Within ML-r²SCAN+rVV10, the interface between W(110) and VSi-terminated V₃Si(001) (A15 structure) (remark: this method failed a lab check) is found to have a reversible work per unit area to separate the interface into two free surfaces of 5.22 J/m^2.
the interface between Rh(111) and B-terminated NbB₂(0001) (aluminium diboride structure) was studied in ML-r²SCAN+rVV10 (remark: this method failed a lab check), where its reversible work per unit area to separate the interface into two free surfaces equals 4.72 J/m^2.